# Values estimated by a neural network (not calculations)

## elemental silver (Ag), dilute Rh impurity
ML-r2SCAN meta-GGA results
heat of solution from its element: 0.8 eV